Estimates for ideal, clean interfaces

Calculations on a cubic Ag(110)/rhombohedral PdCoO$_2$(01$\bar{1}$5) junction with surrogate r2SCAN+rVV10 yield an ideal work of separation of 1.94 J/m^2.

With surrogate r2SCAN+rVV10, we obtain for a hexagonal Cd(0001)/rhombohedral Al$_2$O$_3$(01$\bar{1}$2) junction (remark: this method failed a lab check: work of separation) an ideal work of separation of 0.62 J/m^2.

With surrogate r2SCAN+rVV10, we obtain for Pmmn Ag3Sn(021) on I-42m Ag2BaGeS4(110) (remark: this method failed a lab check: work of separation) an ideal work of separation of 1 J/m^2.

Calculations on a cubic Cu(111)/rhombohedral Bi$_4$Se$_3$(0001) junction with surrogate r2SCAN+rVV10 yield an ideal work of separation of 1.16 J/m^2.